crystal	space group	theory	result
Fr5Cs15Ag4Bi8	Pc, monoclinic	ML-HSE06	estimated band gap 0.98 eV
amorphous As69Sc31 oxide	-	an ML model of a learned potential	density 3.64 g/cm³